These calculated values have been blurred a little, so none is exact

## HfO2 in Pca21, Sr at a site normally held by Hf in the first coordination shell of one Zr atom in place of a host Hf atom
approximate HSE06 results
remark: the host may rearrange around Sr_Hf–Zr_Hf(+2); the host may rearrange around Sr_Hf(+2)
defect-pair binding energy for Sr_Hf(+2) + Zr_Hf(0) → Sr_Hf–Zr_Hf(+2): 0.2 eV

## wurtzite GaN in P63mc, interstitial F beside Sn on the Ga site
approximate HSE06 results
remark: F_i can rearrange into a lower defect
complex binding energy for total charge 0: 0.47 eV